Surrogate-model predictions for materials that may not exist

crystal, symmetry, system, method, remark, (0/−) level relative to the valence band maximum [eV]
strontium magnesium fluoride, Cmc21, Li on the Mg site (LiMg), ML-r2SCAN with HSE06 band edges, further charges may be stable, 2.6
Bi3InTe6, Cmc21, antisite In on the Te sublattice (InTe), ML-DD-RSH-CAM, further charges may be stable, 0.6